compound  space group  system  theory  remark  result
amorphous Sr15Sb4Se76Te5  -  -  ML-r2SCAN  a learned potential made the glass  total dielectric constant (electronic + ionic) 14.4
SrHfB2O6  R-3  -  ML-r2SCAN  without LO-TO splitting  highest optical phonon frequency at Γ 1260 cm^-1
nickel magnesium boride Ni20MgB14  Fm-3m  neutral Ni vacancy (V_Ni), Ni-rich regime  ML-r2SCAN  -  E_form 1.13 eV
samarium stannate  Amm2  -  ML-HSE06  -  electronic contribution to the dielectric constant 3.96
melt-quenched amorphous (Bi2O3)0.386(P2O5)0.189(TiO2)0.299(GeO2)0.126  -  -  ML-r2SCAN+rVV10  a learned potential made the glass  Young's modulus 57 GPa
Fm-3m Ir(100) on Cmc21 HfGeTe4(010)  -  -  ML-r2SCAN+rVV10 with HSE06 band edges  this method failed a lab check  n-type barrier height 0.37 eV
hexagonal tungsten mononitride (10-10) deposited on cubic beryllium sulfide (110)  -  -  ML-r2SCAN+rVV10 with HSE06 band edges  this method failed a lab check  n-type barrier height 1.99 eV
Ba6IrPt2 intermetallic  R-3  -  ML-r2SCAN  -  predicted bandgap 0.00 eV
Sr-doped Ag at 500 K  -  -  ML-r2SCAN  -  GB segregation free energy -0.94 eV
CsMgTiCd intermetallic  Pm  -  ML-HSE06  -  predicted bandgap 0.00 eV
Bi3InZn7Se14O41  C2/c  -  ML-HSE06  -  electronic contribution to the dielectric constant 3.60
P42/mnm CrO2(110) on Pnma LaLuO3(111)  -  -  ML-r2SCAN+rVV10 with HSE06 band edges  this method failed a lab check  n-type barrier height 4.92 eV
neodymium molybdenum chromium silicide Nd3MoCr2Si12  C2/m  (133) face  ML-r2SCAN  -  electron work function 4.08 eV
cubic potassium bromide (110)/tetragonal AlInAs2(001) [zincblende (100)] heterojunction, fit 3  -  -  ML-r2SCAN+rVV10 with HSE06 band edges  -  valence band offset ΔE_v (positive if lower in AlInAs2) -2.78 eV
interface of SrZr0.75Hf0.25O3 with CaZr0.75Ti0.25O3 grown on Ba0.5Pb0.5TiO3(001)  -  -  an ML model of a dielectric-dependent hybrid with spin–orbit coupling  this method failed a lab check  valence band offset ΔE_v (positive if lower in CaZr0.75Ti0.25O3) -0.15 eV
(10-14)-oriented GaBSe3 surface  R-3c  -  ML-RPBE  -  ΔE_CO* (RPBE) -0.34 eV
Hf6PtAu5 intermetallic  Cmmm  -  ML-r2SCAN  -  plasma energy 4.52 eV
melt-quenched amorphous (Al2O3)0.333(SiO2)0.427(SrO)0.133(ZrO2)0.107  -  -  ML-r2SCAN with HSE06's shift  a learned potential made the glass; this method failed a lab check  predicted optical band gap (Tauc) 5.89 eV
Ru2TiSn intermetallic  Fm-3m  (331) face  ML-r2SCAN  -  surface energy 2.51 J m-2
β-Al1.5Ga0.5O3/β-Al0.75In0.5Ga0.75O3 on β-Al0.5Ga1.5O3(001)  -  -  an ML model of a dielectric-dependent hybrid with spin–orbit coupling  this method failed a lab check  conduction band offset ΔE_c (positive if lower in β-Al1.5Ga0.5O3) -1.32 eV
amorphous Ta50Si45Y5 oxide  -  -  ML-r2SCAN  a learned potential made the glass  formation energy -2.98 eV/atom
BAs3N  P1  N on As's site  ML-DD-RSH-CAM  further charges may be stable  trap level E_t − E_v (0/+) 0.01 eV
tantalum disulfide contact to 1L-SnS  -  -  ML-r2SCAN+rVV10  -  energy per unit area to separate the interface into unrelaxed slabs 0.44 J m-2
melt-quenched amorphous Ge26Te32Se23S19 (at.%)  -  -  ML-r2SCAN+rVV10  a learned potential made the glass  mass per unit volume 4.38 g/cm³
N12H19GaO4  P-1  -  ML-HSE06  -  predicted bandgap 5.20 eV
C49 zirconium disilicide (001) deposited on rhombohedral barium hexafluorosilicate (11-20)  -  -  ML-r2SCAN+rVV10 with HSE06 band edges  this method failed a lab check  n-type barrier height 3.65 eV
Zr3Hf on a zirconia substrate  -  -  ML-r2SCAN  a learned potential made the glass; this method failed a lab check  eWF 3.71 eV
amorphous Te32As14Se54  -  -  ML-r2SCAN+D3  a learned potential made the glass  predicted energy gap excluding band tails 1.22 eV
amorphous Cu59Si41 oxide  -  -  ML-r2SCAN with HSE06's shift  a learned potential made the glass; this method failed a lab check  predicted optical band gap (Tauc) 4.00 eV
rubidium silver selenide RbAg2Se2  Cm  -  ML-rev-vdW-DF2  -  formation enthalpy -0.42 eV/atom
nickel tungsten sulfide NiW4S8  P2_1/m  -  ML-optB86b-vdW  -  formation enthalpy -0.72 eV/atom
GaBaP2N5  P2_12_12_1  temperature: 300  ML-r2SCAN+rVV10  -  directionally averaged lattice thermal conductivity κ_l at room temperature for a monoisotopic composition (Peierls–Boltzmann equation, r2SCAN) 6.2 W m⁻¹ K⁻¹